Estimates, from a fitted model

Columns: ML-estimated atomic volume Ω [Å³ per atom]; ML-estimated melting temperature [K]; ML-estimated formation enthalpy [eV/atom]; ML-estimated thermal expansion coefficient [ppm/°C]; ML-estimated thermal conductivity κ [W/(cm K)]
CsLaHf0.3Nb1.7O7 = 15.54, 1739, -3.14, 11.5, 0.0106
Li2Zr2O5 (C2/c, monoclinic) = 11.35, 1921, -3.28, 11.7, 0.0332
Sc2BNdGe3O12 = 11.96, 1696, -2.89, 5.3, 0.0267
Y3TiBi5 (P6_3/mcm, hexagonal) = 26.8, 1470, -0.79, 14.8, 0.096
Al2NdSi2 = 20.9, 1421, -0.49, 10.8, 0.335
CsCoV0.4P0.6O4 = 16.25, 1248, -2.21, 14.5, 0.0151
Nd0.85Ti0.15 = 31.6, 1100, -0.03, 12.4, 0.074
C0.9Mg0.1 = 9.06, 1941, 0.09, 7.0, 0.76
Li8Ho7Ge10 = 18.76, 1603, -0.73, 15.7, 0.116
Ca3CdIr2O9 = 12.13, 1587, -1.98, 9.6, 0.0287
Ho2Tl = 27.0, 1638, -0.45, 14.2, 0.077
AuBiSBr2 (Cmcm) = 27.2, 720, -0.44, 21.9, 0.00491
Rb2Hg2Te3O12 = 15.30, 1143, -1.17, 10.8, 0.0153
Te10H7O2F2 = 19.78, 502, -0.40, 24.4, 0.0100
Na3DyV2O8 = 14.01, 1438, -2.69, 14.7, 0.0260
Li2PtN4Cl2O8 = 14.41, 502, -0.63, 31.6, 0.0173
Na2Yb5B3O13 = 11.63, 1925, -3.24, 8.8, 0.0376
CaCoAs2O7 = 12.54, 1387, -1.91, 11.7, 0.0262
CrBiS3 = 20.4, 1244, -0.62, 11.8, 0.0103
Rb2TlS3 (Pmma, orthorhombic) = 31.9, 849, -0.88, 26.9, 0.0065
Ba(HSe)2 = 24.0, 784, -1.01, 19.3, 0.0201
Cd3S2F2 = 18.32, 1248, -1.44, 15.1, 0.0147
Ca(OH)I = 20.4, 972, -1.99, 21.1, 0.0228
GdZn12 = 15.82, 1091, -0.23, 19.6, 0.333